Learned estimates of DFT results for possibly hypothetical materials (not first-principles results):

β-Al0.5In0.5GaO3/β-Al1.5In0.5O3 on β-Al0.5Ga1.5O3(−201); an ML model of a dielectric-dependent hybrid with spin–orbit coupling (remark: this method failed a lab check); conduction band discontinuity ΔEc (positive if higher in β-Al1.5In0.5O3): 0.91 eV
Sr0.5Ca0.5Zr0.25Ti0.75O3/KTa0.75Sb0.25O3 on KTa0.75Sb0.25O3(001); an ML model of a dielectric-dependent hybrid with spin–orbit coupling (remark: this method failed a lab check); valence band discontinuity ΔEv (positive if higher in Sr0.5Ca0.5Zr0.25Ti0.75O3): 0.39 eV
ZrHfSr2Se2Te4 (space group P2_1/m); ML-r2SCANh; formation energy from the elements: -1.62 eV/atom
TbSb (space group Fm-3m); ML-r²SCAN; formation energy from the elements: -1.41 eV/atom
PtAs (space group R-3m); ML-r²SCAN; resistivity ρ at 300 K: 14.5 μΩ-cm
BL HgInAlS4; ML-r2SCAN+rVV10 (remark: this method failed a lab check); separation work: 0.321 J/m2
KTaO3–Na0.5Ag0.5TaO3 heterointerface on BaZrO3(001); an ML model of a dielectric-dependent hybrid with spin–orbit coupling (remark: this method failed a lab check); valence band discontinuity ΔEv (positive if higher in KTaO3): -0.21 eV
Si0.53125Ge0.34375Sn0.125–AlAs0.375P0.625 heterointerface on InP(110); ML-HSE06 with spin–orbit coupling (remark: this method failed a lab check); valence band discontinuity ΔEv (positive if higher in Si0.53125Ge0.34375Sn0.125): 0.94 eV
Sr0.5Pb0.5Zr0.25Ti0.75O3/YScO3 on PbHfO3(001); an ML model of a dielectric-dependent hybrid with spin–orbit coupling (remark: this method failed a lab check); valence band discontinuity ΔEv (positive if higher in Sr0.5Pb0.5Zr0.25Ti0.75O3): 0.78 eV
hexagonal C(0001)/GeS(001) interface; ML-r2SCAN+rVV10 (remark: this method failed a lab check); interface separation energy: 0.28 J/m2
LaPdCuAs2 (space group I-4m2), (001) surface; ML-r²SCAN; vacuum work function: 2.66 eV
melt-quenched amorphous As13Ga16Sb13Se58; ML-r2SCAN+rVV10 (remark: a learned potential made the glass); density (d): 4.82 g/cm3
Si0.75Ge0.25/In0.375Al0.5Ga0.125P0.9375Sb0.0625 on In0.375Ga0.625P(001); ML-HSE06 with spin–orbit coupling (remark: this method failed a lab check); conduction band discontinuity ΔEc (positive if higher in In0.375Al0.5Ga0.125P0.9375Sb0.0625): 0.45 eV
I4/mcm Ta2Ni(110) on I4/mmm Sm2O2Te(101); ML-r2SCAN+rVV10 with HSE06 band edges (remark: this method failed a lab check; 4f levels left out); Schottky barrier to the conduction band: 0.27 eV
Ga2S5 (space group C2/m), (20-1)-oriented surface; ML-r2SCAN+rVV10; E_surf: 0.14 J/m2
Au3Sr2As (space group Fmmm); ML-r²SCAN; ħω_p: 3.13 eV
Cd2BaO3 (space group Cmc21), (310) surface; ML-r²SCAN; valence band maximum below the vacuum level: 4.28 eV
Nb2Se3 (space group P2_1/m), (101)-oriented surface; ML-r2SCAN+rVV10; vacuum work function: 4.85 eV
WTaAlO7 (space group Pnna); ML-r2SCAN+rVV10 (remark: without LO-TO splitting); ω_max(Γ): 1000 cm^-1
Pd26Fe3Ga6InTh2 (space group Cm); ML-r²SCAN; shear modulus G: 45.7 GPa
Nb8Ta4N15 (space group I-4m2); ML-DFT-LDA; shear modulus G: 203 GPa
K2Pd(NO3)4 (space group P21/c); ML-r²SCAN; average electron effective mass: 22.6 mₑ
GaZrF7 (space group P21/c), (110) surface; ML-r²SCAN; valence band maximum below the vacuum level: 10.21 eV
CdW5B18 (space group P3m1), (11-20)-oriented surface; ML-RPBE; RPBE Ead(OH): -1.42 eV